Surrogate-model predictions

{"formula": "4H-CSi", "sg": "P6₃mc", "case": "As on the C site adjacent to vanadium on the Si site", "xc": "ML-estimated HSE06 hybrid DFT", "binding energy (As_{C}[+1] + vanadium_{Si}[-1] -> (As_{C}-vanadium_{Si})[0], energy cost of separating the pair) [eV]": 1.19}